These calculated values have been blurred a little, so none is exact

Task: estimate the approximate HSE06 result for Al on Zr's site next to Y on Zr's site in HfZrO4 [Pc] (an ordered alloy).
Answer: binding energy (positive if they attract) (Al_Zr(-1) + Y_Zr(-1) → Al_Zr–Y_Zr(-2)) 0.09 eV

Q: What does approximate HSE06 give for the phosphorus–fluorine complex (P_Si–F_O) in α-quartz SiO2?
A: The transition level above valence band (0/-2) is 7.84 eV.

Q: What does approximate HSE06 give for the tantalum–scandium complex (Ta_Zr–Sc_Zr) in monoclinic ZrO2 [P2_1/c]?
A: The binding energy (positive if they attract) (Sc_Zr(0) + Ta_Zr(+1) → Sc_Zr–Ta_Zr(+1)) is -0.15 eV.

Task: estimate the approximate HSE06 result for the oxygen–beryllium complex (O_As–Be_Al) in zinc blende AlAs.
Answer: binding energy (positive if they attract) (Be_Al(-1) + O_As(+1) → Be_Al–O_As(0)) 1.16 eV

Q: What does approximate HSE06 give for the hydrogen–vacancy complex (H_i–V_Hf) in o-HfO2 [Pca2_1] (remark: v_Hf–H_i(-5) may not be converged; v_Hf(-4) may not be converged; v_Hf can rearrange into a lower defect)?
A: The binding energy (positive if they attract) (v_Hf(-4) + H_i(-1) → v_Hf–H_i(-5)) is 0.19 eV.

Q: What does approximate HSE06 give for the titanium–beryllium complex (Ti_Ga–Be_Ga) in beta-Ga2O3?
A: The binding energy (positive if they attract) (Be_Ga(0) + Ti_Ga(+1) → Be_Ga–Ti_Ga(+1)) is -0.18 eV.

Task: estimate the approximate HSE06 result for the vacancy–boron complex (V_Si–B_C) in 4H-SiC (remark: B_C–v_Si(-1) can rearrange into a lower defect; B_C–v_Si can rearrange into a lower defect; v_Si can rearrange into a lower defect).
Answer: binding energy (positive if they attract) (B_C(-1) + v_Si(0) → B_C–v_Si(-1)) 1.25 eV

Q: What does approximate HSE06 give for the silicon–fluorine complex (Si_Ge–F_O) in rutile GeO2?
A: The binding energy (positive if they attract) (Fermi level at mid-gap) is 0.72 eV.